Surrogate-model predictions

Calculations on B on Al's site next to Cl on N's site in wurtzite AlN in P63mc with surrogate HSE06 yield an E_bind (neutral defects, positive = bound) of 1.57 eV.

With estimated HSE06, we obtain for the (Ag(Zn)–Ge(Zn)) defect complex in zincite (zinc(II) oxide) an E_bind ((Ag(Zn)-Ge(Zn))⁺ formed from Ag(Zn)⁻ + Ge(Zn)²⁺, positive = bound) of 1.13 eV.

With surrogate HSE06, we obtain for vanadium migration by the interstitial mechanism in CdTe in F-43m (zinc-blende, charge +1) a migration barrier of 0.81 eV.

With ML-predicted HSE06, we obtain for the (Mg(Ti)–Na(Ti)) defect complex in anatase titania an E_bind ((Mg(Ti)-Na(Ti))³⁻ formed from Mg(Ti)²⁻ + Na(Ti)⁻, positive = bound) of 0.2 eV.

Calculations on the (Sn(Hf)–Mnᵢ) defect complex in ferroelectric orthorhombic hafnia with ML-predicted HSE06 yield an E_bind ((Sn(Hf)-Mnᵢ)²⁻ formed from Sn(Hf)²⁻ + Mnᵢ⁰, positive = bound) of 0.52 eV.

With ML-HSE06, we obtain for the (Si(W)–Niᵢ) defect complex in 2H-tungsten disulphide an E_bind ((Si(W)-Niᵢ)⁰ formed from Si(W)⁻ + Niᵢ⁺, positive = bound) of 1.1 eV.

Calculations on V(Si)-mediated Ba(Si) diffusion in silicon carbide in P6₃mc (4H, charge state -2) with estimated r2SCAN yield a migration barrier of 4.01 eV.

Calculations on Al on Si's site next to Pd on Si's site in diamond cubic Si in Fd-3m with estimated HSE06 yield an E_bind ((Al(Si)-Pd(Si))⁰ formed from Al(Si)⁻ + Pd(Si)⁺, positive = bound) of 0.91 eV.

Calculations on interstitial Mo diffusion in indium(III) phosphide in F4̄3m (zinc-blende, charge state 0) with estimated r2SCAN yield a migration barrier of 1.12 eV.

With ML-predicted HSE06, we obtain for the (F(O)–Zr(Zn)) defect complex in IGZO in P2/m (long-range-ordered alloy) an E_bind ((F(O)-Zr(Zn))³⁺ formed from F(O)⁺ + Zr(Zn)²⁺, positive = bound) of -0.69 eV.

With ML-predicted r2SCAN, we obtain for B migration by the interstitial mechanism in In2O3 in Ia-3 (bixbyite, charge +1) a migration barrier of 1.6 eV.

Calculations on the (Ba(Zr)–Si(Zr)) defect complex in baddeleyite (zirconium dioxide) with ML-HSE06 yield an E_bind (neutral defects, positive = bound) of 1.8 eV.

With ML-estimated HSE06, we obtain for N on O's site next to S on O's site in cubic Sc2O3 in Ia-3 an E_bind (E_F at the CBM, positive = bound) of 0.03 eV.

Calculations on Mg on Ga's site next to Nb on Ga's site in beta-Ga2O3 in C2/m with estimated HSE06 yield an E_bind (E_F at midgap, positive = bound) of 1.01 eV.

With surrogate HSE06, we obtain for the (F(O)–Liᵢ) defect complex in quartz-type germania (remark: shallow levels aren't counted) a (2+/0) thermodynamic transition level above the valence band edge of 3.18 eV.

With ML-predicted HSE06, we obtain for the (Lu(Ga)–Sn(Ga)) defect complex in zincblende gallium(III) arsenide in F4̄3m an E_bind (E_F at the CBM, positive = bound) of -0.02 eV.

With ML-estimated HSE06, we obtain for the (Fe(B)–Si(N)) defect complex in cubic boron nitride an E_bind ((Fe(B)-Si(N))⁻ formed from Fe(B)⁰ + Si(N)⁻, positive = bound) of 0.72 eV.

Calculations on the (La(Zr)–Beᵢ) defect complex in ordered Hf₀.₅Zr₀.₅O₂ in Pc (long-range-ordered alloy) with estimated HSE06 yield an E_bind ((La(Zr)-Beᵢ)⁺ formed from La(Zr)⁻ + Beᵢ²⁺, positive = bound) of 0.5 eV.

With ML-estimated HSE06, we obtain for the (As(O)–Ge(Si)) defect complex in low quartz (silicon dioxide) (remark: shallow levels aren't counted) a (2+/+) thermodynamic transition level above the valence band edge of 1.42 eV.

With ML-estimated HSE06, we obtain for the (B(Zr)–Br(O)) defect complex in zirconium orthosilicate in I4₁/amd an E_bind ((B(Zr)-Br(O))⁺ formed from B(Zr)⁰ + Br(O)⁺, positive = bound) of 1.86 eV.

Calculations on Zr on Si's site next to interstitial C in Si2N2O in Cmc21 with estimated HSE06 (remark: shallow levels aren't counted) yield a (0/−) thermodynamic transition level above the valence band edge of 4.01 eV.

Calculations on interstitial Br diffusion in stannic oxide in P4₂/mnm (rutile, charge state +1) with surrogate HSE06 yield a migration barrier of 0.57 eV.

With estimated HSE06, we obtain for the (P(Ga)–Si(N)) defect complex in wurtzite gallium(III) nitride in P6₃mc (remark: shallow levels aren't counted) a (3+/2+) thermodynamic transition level above the valence band edge of 0.17 eV.

Calculations on the (Sc(C)–Naᵢ) defect complex in carbon in Fd3̄m with ML-estimated HSE06 yield an E_bind (neutral defects, positive = bound) of 5.55 eV.

Calculations on Si on B's site next to interstitial Li in cubic BAs in F-43m with ML-HSE06 (remark: shallow levels aren't counted) yield a (2+/0) thermodynamic transition level above the valence band edge of 1.58 eV.

With estimated HSE06, we obtain for the (In(Y)–Zr(Y)) defect complex in cubic yttria (remark: shallow levels aren't counted) a (+/−) thermodynamic transition level above the valence band edge of 4.98 eV.

Calculations on Cd on Si's site next to K on Hf's site in HfSiO4 in I41/amd with ML-HSE06 (remark: shallow levels aren't counted) yield a (3−/4−) thermodynamic transition level above the valence band edge of 2.7 eV.

With ML-HSE06, we obtain for the (I(O)–Coᵢ) defect complex in alpha-aluminum oxide in R3̄c an E_bind ((I(O)-Coᵢ)²⁺ formed from I(O)⁺ + Coᵢ⁺, positive = bound) of -0.08 eV.

With surrogate HSE06, we obtain for the (O(Se)–Sn(W)) defect complex in 2H-tungsten diselenide an E_bind (neutral defects, positive = bound) of 0.23 eV.

With ML-predicted HSE06, we obtain for B on Ga's site next to interstitial O in CuAu-I ordered InGaAs2 in P-4m2 (an ordered alloy) an E_bind (neutral defects, positive = bound) of 0.44 eV.

With estimated HSE06, we obtain for the (Ag(La)–Ti(La)) defect complex in rhombohedral LAO in R3̄c an E_bind ((Ag(La)-Ti(La))³⁻ formed from Ag(La)²⁻ + Ti(La)⁻, positive = bound) of 0 eV.